Crystal	Space group	Method	ρ(300 K) [μΩ-cm]
Y2Ni3B6	Cmmm	ML-DFT (r2SCAN)	26.4
monoclinic Sn2Ni2Ba2N	C2/m	ML-DFT (r2SCAN)	50
tetragonal GdAu2B2Ta	I4/mmm	ML-DFT (PBEsol)	30.8
hexagonal Au12CuInYbSr2	P-62m	ML-DFT (r2SCAN)	21.8
orthorhombic WTaHf2C4	Pmmn	ML-DFT (r2SCAN)	36.5
orthorhombic BiP2Pt2	Pnnm	ML-PBEsol + spin-orbit coupling	36.4
monoclinic PdIr5Ti6	C2/m	ML-DFT (r2SCAN)	46.3
La5Mg2Al8Ge3Pd3	P4/m	ML-PBEsol + spin-orbit coupling	53
rhombohedral Zr3O2	R-3c	ML-DFT (r2SCAN)	67
orthorhombic Ta3GeC	Cmcm	ML-DFT (PBEsol)	38.7
hexagonal Au5Na	P6/mmm	ML-DFT (r2SCAN)	8.2
tetragonal ZnRh2Ni	P4/mmm	ML-DFT (r2SCAN)	8.9
hexagonal AuCu4Y	P-6m2	ML-DFT (r2SCAN)	13.5
hexagonal Al3Mg3La2	P-6m2	ML-DFT (r2SCAN)	58
trigonal Bi5Ti3Cs	P-3m1	ML-PBEsol + spin-orbit coupling	83
orthorhombic Pb2Y	Pnma	ML-DFT (r2SCAN)	44.7
La4Mg3AlInGa3	P-62m	ML-DFT (r2SCAN)	100
tetragonal Pd11GaAl2Y6	I4/mcm	ML-DFT (r2SCAN)	45.3
cubic Sn11GaTi7K	P-43m	ML-DFT (r2SCAN)	125
monoclinic IrFeY2	P21/m	ML-DFT (r2SCAN)	81
Mg6Be4In3Si	P321	ML-DFT (PBEsol)	14.6
cubic Y3FeCo2Ge6Au6	F-43m	ML-DFT (r2SCAN)	73
rhombohedral Sn2BeZr3Se3	R-3m	ML-DFT (PBEsol)	41.8
rhombohedral Cu2Zn15Sn2	R-3m	ML-DFT (r2SCAN)	15.6
orthorhombic MnDyB4	Pbam	ML-DFT (r2SCAN)	42.0
tetragonal Ga5Pd	I4/mcm	ML-DFT (r2SCAN)	25.5
tetragonal CuPd14Cr	P4/mmm	ML-DFT (PBEsol)	18.8
hexagonal CrZr8Si3Sb10	P63/mmc	ML-DFT (r2SCAN)	49
HfNbSb	Pnma	ML-PBEsol + spin-orbit coupling	47
hexagonal CuSb	P63/mmc	ML-DFT (r2SCAN)	11.5
hexagonal Mg7Mo	P-6m2	ML-DFT (r2SCAN)	19.5
tetragonal ZnHf2	I4/mcm	ML-DFT (r2SCAN)	64